Machine-learning estimates, not calculations

[ML-r2SCAN+rVV10] orthorhombic InGaN2 (110) [wurtzite (10-10)] on a trigonal Nd2O2S (0001) substrate: work of separation = 1.2 J/m²
[ML-r2SCAN+rVV10] tetragonal Mo5Si3 (100) on a tetragonal TaAs (001) substrate: work of separation = 5.1 J/m²
[ML-r2SCAN+rVV10] fcc Pt (100) on a tetragonal MnPd (101) substrate: work of separation = 4.4 J/m²
[ML-r2SCAN+rVV10] Fd-3m Si(111) on R-3m KErTe2(0001): work of separation = 0.4 J/m²
[ML-r2SCAN+rVV10] skutterudite CoSb3 (110) on a rhombohedral Sr2NBr (10-11) substrate: work of separation = 1.2 J/m²
[ML-r2SCAN+rVV10] Ta(110) on MoB2(01−12) (rhombohedral MoB2 structure) (remark: this method has passed no lab check, and failed one on pairs that react): work of separation = 5.2 J/m²
[ML-r2SCAN+rVV10] hexagonal Be (10-11) on a hexagonal Mg (10-10) substrate: work of separation = 1.8 J/m²
[ML-r2SCAN+rVV10] C15 YNi2 (100) on a rhombohedral Ba3Nb2O8 (0001) substrate (remark: this method failed a lab check: work of separation): work of separation = 1.4 J/m²
[ML-r2SCAN+rVV10] cubic Ir (100) on a cubic GaAs (111)B substrate (remark: this method failed a lab check: work of separation): work of separation = 3.6 J/m²
[ML-r2SCAN+rVV10] I4/mcm Mo5Ge3(101) on C2/m Pt3Si(110): work of separation = 3.5 J/m²
[ML-r2SCAN+rVV10] P21/m Ir4Si5(100) on P21/m Pt6Si5(001): work of separation = 3.3 J/m²
[ML-r2SCAN+rVV10] Hf (0001)/W-ended tungsten carbide-structured WC (0001) stack (remark: this method has passed no lab check, and failed one on pairs that react): work of separation = 4.7 J/m²
[ML-r2SCAN+rVV10] hcp Tl (0001) on a cubic Ta3Al2C (100) substrate: work of separation = 1.9 J/m²
[ML-r2SCAN+rVV10] P3121 BaZnO2(01-12) on I-4 ZnIn2Te4(100): work of separation = 0.5 J/m²
[ML-r2SCAN+rVV10] cubic LaCd (111) on an orthorhombic KO (111) substrate (remark: this method failed a lab check: work of separation): work of separation = 0.9 J/m²
[ML-r2SCAN+rVV10] orthorhombic Fe3Al2Si4 (001) on an InSe (0001) [P63/mmc] substrate (remark: this method failed a lab check: work of separation): work of separation = 1.1 J/m²
[ML-r2SCAN+rVV10] hexagonal PtSb (10-10) on a rhombohedral MoS2 (0001) substrate (remark: this method failed a lab check: work of separation): work of separation = 0.3 J/m²
[ML-r2SCAN+rVV10] P4/mbm Hf3Ge2(111) on P63/mmc Be(0001): work of separation = 3 J/m²
[ML-r2SCAN+rVV10] Ga(010) on Nb-ended Nb2AlC(0001) (211 MAX structure) (remark: this method has passed no lab check, and failed one on pairs that react): work of separation = 3.9 J/m²
[ML-r2SCAN+rVV10] tetragonal FePt (100) on a tetragonal Nb3Si2 (100) substrate: work of separation = 4.4 J/m²
[ML-r2SCAN+rVV10] tetragonal Fe2B (001) on a WC-type MoP (10-10) substrate: work of separation = 4.8 J/m²
[ML-r2SCAN+rVV10] R-3m CuCrO2(1-102) on Fm-3m MgO(100): work of separation = 1.6 J/m²
[ML-r2SCAN+rVV10] 1T-PdTe2 (0001) on a monoclinic ZrTe3 (001) substrate: work of separation = 0.4 J/m²
[ML-r2SCAN+rVV10] Cmcm CaAg(010) on P63/mmc GaS(0001) (remark: this method failed a lab check: work of separation): work of separation = 0.7 J/m²